Estimated by a model fitted to DFT

Compound, Space group, Case, Functional, Remark, Result
zinc-blende indium phosphide, "F-43m, no. 216", (S_P–Ga_P) defect complex, ML-estimated HSE, shallow levels aren't counted, transition level above valence band (+2/+1) 0.26 eV
4H-silicon carbide, -, (O_C–Bi_C) defect complex, ML-predicted HSE, -, binding energy (positive if they attract) (Fermi level at the conduction band's bottom) 1.47 eV
zinc sulfide (ZnS), "F-43m, no. 216", "molybdenum diffusing interstitially, zinc-blende, q = +1", estimated HSE, -, migration barrier 1.04 eV
monoclinic hafnium oxide, -, (P_Hf–In_Hf) defect complex, ML-estimated HSE, -, binding energy (positive if they attract) (between neutral defects) 4.17 eV
IGZO (InGaZnO4), "P2/m, no. 10", "(Ga_i–Ti_In) defect complex, ordered arrangement of the alloy atoms", ML-predicted HSE, -, binding energy (positive if they attract) (between neutral defects) 0.04 eV
cubic indium oxide, -, (N_O–Be_In) defect complex, estimated HSE, -, binding energy (positive if they attract) (Fermi level at the host's own trapped hole's level) 2.14 eV
h-boron nitride, "P63/mmc, no. 194", (N_B–Hf_B) defect complex, ML-HSE, shallow levels aren't counted, transition level above valence band (+2/+1) 0.73 eV
monoclinic ZrO2, P21/c, Ti on Zr's site next to Zn on Zr's site, surrogate HSE, shallow levels aren't counted, transition level above valence band (+2/+1) 0.28 eV
β-gallium oxide, "C2/m, no. 12", (Li_i–Ga_i) defect complex, ML-estimated HSE, -, binding energy (positive if they attract) (Ga_i(+3) + Li_i(+1) → Ga_i–Li_i(+4)) -0.84 eV
HZO (HfZrO4), "Pc, no. 7", "(Mn_i–F_O) defect complex, ordered arrangement of the alloy atoms", ML-predicted HSE, -, binding energy (positive if they attract) (F_O(-1) + Mn_i(-2) → F_O–Mn_i(-3)) 0.69 eV
cubic diamond (carbon), -, (Co_i–B_C) defect complex, estimated HSE, shallow levels aren't counted, transition level above valence band (0/-1) 5.14 eV
silicon-I, -, (Co_i–V_Si) defect complex, surrogate HSE, -, binding energy (positive if they attract) (v_Si(-2) + Co_i(0) → v_Si–Co_i(-2)) 2.01 eV
yttrium oxyfluoride (YOF), "R-3m, no. 166", "tungsten diffusing interstitially, rhombohedral, q = +6", ML-predicted r²SCAN, -, migration barrier 2.49 eV
germanium dioxide (GeO2), "P42/mnm, no. 136", "tellurium diffusing interstitially, rutile, q = +6", ML-estimated HSE, -, migration barrier 2.46 eV
disilicon dinitride oxide (Si2N2O), "Cmc21, no. 36", (Ti_Si–As_N) defect complex, ML-estimated HSE, shallow levels aren't counted, transition level above valence band (0/-1) 4.35 eV
wurtzite AlN, P63mc, Be on Al's site next to Nb on Al's site, ML-estimated HSE, -, binding energy (positive if they attract) (Be_Al(-1) + Nb_Al(+1) → Be_Al–Nb_Al(0)) 0.75 eV
wurtzite GaN, P63mc, Mo on Ga's site next to Sb on Ga's site, ML-estimated HSE, -, binding energy (positive if they attract) (Mo_Ga(0) + Sb_Ga(+2) → Mo_Ga–Sb_Ga(+2)) 0.17 eV
bromellite (beryllium oxide), -, (Ni_i–S_O) defect complex, estimated HSE, shallow levels aren't counted, transition level above valence band (+1/0) 4.8 eV
cubic BAs, F-43m, Zr on B's site next to interstitial Fe, ML-estimated HSE, -, binding energy (positive if they attract) (Zr_B(+1) + Fe_i(0) → Zr_B–Fe_i(+1)) 0.34 eV
calcium fluoride (CaF2), "Fm-3m, no. 225", (Si_Ca–Al_Ca) defect complex, surrogate HSE, shallow levels aren't counted, transition level above valence band (+1/-1) 7.96 eV
alumina (Al2O3), "C2/m, no. 12", "iron diffusing interstitially, θ-phase, q = 0", surrogate HSE, -, migration barrier 0.14 eV
scandium oxide (Sc2O3), "Ia-3, no. 206", "migration of the Fe_Sc–V_Sc pair, bixbyite, q = -2", ML-estimated r²SCAN, -, migration barrier 2.34 eV
antiferrodistortive strontium titanate, -, (V_Sr–Fe_Ti) defect complex, ML-estimated HSE, shallow levels aren't counted, transition level below conduction band (-2/-3) 2.37 eV
hafnium silicate (HfSiO4), "I41/amd, no. 141", "chlorine diffusing interstitially, zircon-type, q = +3", ML-predicted HSE, -, migration barrier 1.4 eV